Neural-network predictions for possibly hypothetical materials

With ML-HSE, we obtain for a V_C center in Ba₄AuCO₇ [P2₁/m] (remark: further charges may be stable) a (+/0) CTL above the VBM of 0.33 eV.
With ML-r2SCAN+rVV10 with HSE06 band edges, we obtain for a F4̄3m AlSb(110)/I4̄2m Cu₂ZnGeSe₄(001) heterostructure a valence-band offset (AlSb minus Cu₂ZnGeSe₄) of 0.07 eV.
Calculations on amorphous Mg66Si23Y11 oxide with ML-r²SCAN (remark: a learned potential made the glass) yield a form. energy of -3.01 eV atom⁻¹.
Calculations on the junction between β-AlGaO₃ and β-Al₁.₅In₀.₂₅Ga₀.₂₅O₃, pseudomorphic on β-Al₀.₇₅Ga₁.₂₅O₃(2̄01) with an ML model of a dielectric-dependent hybrid with spin–orbit coupling (remark: this method failed a lab check) yield a valence-band offset (β-AlGaO₃ minus β-Al₁.₅In₀.₂₅Ga₀.₂₅O₃) of -0.08 eV.